Surrogate-model predictions

Formula	Theory	Remark	Work of separation [J/m²]
cubic Cu$_{3}$Au(100)/CsCl-type NdCd(100) stack	ML-estimated r2SCAN+rVV10	-	3.16
cubic LaTe(100)/orthorhombic PtGe$_{2}$(110) stack	ML-estimated r2SCAN+rVV10	-	1.47
film of CuAu(101) on OsO$_{2}$(110)	ML-estimated r2SCAN+rVV10	this method has passed no lab check, and failed one on pairs that react	1.59
cubic Li$_{3}$Sb(110)/tetragonal CdSiAs$_{2}$(110) stack	ML-estimated r2SCAN+rVV10	-	0.91
trigonal Te(10$\bar{1}$0)/rhombohedral RbYS$_{2}$(10$\bar{1}$4) stack	ML-estimated r2SCAN+rVV10	-	0.35
P6/mmm TiB2(10-11) on Cmcm TaB(010)	ML-estimated r2SCAN+rVV10	-	4.89
trigonal SiTe$_{2}$(0001)/cubic BN(110) stack	ML-estimated r2SCAN+rVV10	this method failed a lab check: work of separation	0.28
orthorhombic Mo$_{2}$C(101)/hexagonal Pm(0001) stack	ML-estimated r2SCAN+rVV10	-	3.5
trigonal Sc$_{2}$C(0001)/chalcopyrite CuAlTe$_{2}$(103) stack	ML-estimated r2SCAN+rVV10	this method failed a lab check: work of separation	2
orthorhombic Ti$_{3}$B$_{4}$(001)/orthorhombic CrB(111) stack	ML-estimated r2SCAN+rVV10	-	4.16
rhombohedral Sb(0001)/monoclinic TiO(20$\bar{1}$) stack	ML-estimated r2SCAN+rVV10	-	1.07
cubic GaP(100)/cubic AlP(100) stack	ML-estimated r2SCAN+rVV10	-	2.38
bcc Mo(100)/cubic YN(100) stack	ML-estimated r2SCAN+rVV10	this method failed a lab check: work of separation	2.33
Cmcm ZrSi(010) on Pbcn Mo2C(010)	ML-estimated r2SCAN+rVV10	-	3.72
film of Ce(111) on TaN-ended Ta$_{2}$N(11$\bar{2}$1)	ML-estimated r2SCAN+rVV10	this method has passed no lab check, and failed one on pairs that react	3.11
cubic Ge(110)/cubic CdTe(110) stack	ML-estimated r2SCAN+rVV10	-	0.87
cubic LaRu$_{2}$(110)/fluorite-type NiSi$_{2}$(110) stack	ML-estimated r2SCAN+rVV10	-	3.57
orthorhombic FeAl$_{3}$Si$_{2}$(100)/hexagonal VB$_{2}$(10$\bar{1}$2) stack	ML-estimated r2SCAN+rVV10	-	3.34
CsCl-type NdZn(110)/trigonal GeO$_{2}$(10$\bar{1}$1) stack	ML-estimated r2SCAN+rVV10	this method failed a lab check: work of separation	2.66
P6/mmm MgB2(0001) on P4/mbm Hf3Ge2(111)	ML-estimated r2SCAN+rVV10	-	4.72
α-W(110)/rhombohedral Ni$_{3}$S$_{2}$(01$\bar{1}$2) stack	ML-estimated r2SCAN+rVV10	-	3.76
Cmcm ScGe2(021) on I4/m Ga2Te5(121)	ML-estimated r2SCAN+rVV10	this method failed a lab check: work of separation	1.07
β-Mo$_{2}$N(001)/cubic SrSe(100) stack	ML-estimated r2SCAN+rVV10	this method failed a lab check: work of separation	1.26
tetragonal MoO$_{2}$(100)/cubic BeSe(100) stack	ML-estimated r2SCAN+rVV10	this method failed a lab check: work of separation	1.46